# A fitted model's guesses for possibly hypothetical materials

When K2CuP in Cmcm is calculated with ML-r2SCAN+rVV10, the hole mass is 2.75 m_e.
When Tl2Ca3Br8 in C2/m is calculated with ML-r2SCAN+rVV10, the mean electron mass is 0.92 electron masses.